Surrogate-model predictions

Rh(111) deposited on LaPO$_4$(001)
functional: ML-estimated r2SCAN+rVV10
remark: this method failed a lab check: a work of adhesion's change between two substrates
separation work: 0.94 J/m²

ilmenite-type CaSnO$_3$(01$\bar{1}$2) deposited on CuSbS$_2$(001)
functional: ML-estimated r2SCAN+rVV10
ideal work of separation (W$_{sep}$): 0.67 J/m²

Lu$_2$Ti$_2$O$_7$(100) deposited on Ca$_4$As$_2$O(001)
functional: ML-estimated r2SCAN+rVV10
ideal work of separation (W$_{sep}$): 1 J/m²

WB(112) deposited on NaI(100)
functional: ML-estimated r2SCAN+rVV10
remark: this method failed a lab check: work of separation
ideal work of separation (W$_{sep}$): 0.72 J/m²

body-centered cubic W(111) deposited on NaMgF$_3$(010)
functional: ML-estimated r2SCAN+rVV10
remark: this method failed a lab check: work of separation
ideal work of separation (W$_{sep}$): 0.96 J/m²

I4/mcm CoSn2(100) on P63/mmc LiO(0001)
functional: ML-estimated r2SCAN+rVV10
remark: this method failed a lab check: work of separation
ideal work of separation (W$_{sep}$): 0.84 J/m²

Mo$_2$B(001) deposited on Pt(100)
functional: ML-estimated r2SCAN+rVV10
ideal work of separation (W$_{sep}$): 6.33 J/m²

Ti$_8$C$_5$(0001) deposited on body-centered cubic W(100)
functional: ML-estimated r2SCAN+rVV10
ideal work of separation (W$_{sep}$): 5.4 J/m²

PtCoO$_2$(0001) deposited on Nb$_3$Sn(110)
functional: ML-estimated r2SCAN+rVV10
ideal work of separation (W$_{sep}$): 6.91 J/m²

Cmcm Pd3S(111) on P4/mbm V3B2(100)
functional: ML-estimated r2SCAN+rVV10
ideal work of separation (W$_{sep}$): 4.64 J/m²

La(111) deposited on Li$_3$PO$_4$(110)
functional: ML-estimated r2SCAN+rVV10
remark: this method failed a lab check: a work of adhesion's change between two substrates
separation work: 0.71 J/m²

Ta$_2$C(01$\bar{1}$1) deposited on HfN(100)
functional: ML-estimated r2SCAN+rVV10
ideal work of separation (W$_{sep}$): 2.97 J/m²

Ba$_3$SnO(110) deposited on PbSe(111)
functional: ML-estimated r2SCAN+rVV10
remark: this method failed a lab check: work of separation
ideal work of separation (W$_{sep}$): 1.24 J/m²

I4/mcm Ir3Si(001) on I41/amd TiO2(112)
functional: ML-estimated r2SCAN+rVV10
remark: this method failed a lab check: work of separation
ideal work of separation (W$_{sep}$): 2.02 J/m²

TaON(100) deposited on CsAuCl$_3$(001)
functional: ML-estimated r2SCAN+rVV10
ideal work of separation (W$_{sep}$): 0.29 J/m²

TaB$_2$(10$\bar{1}$1) deposited on PrCd(110)
functional: ML-estimated r2SCAN+rVV10
ideal work of separation (W$_{sep}$): 2.48 J/m²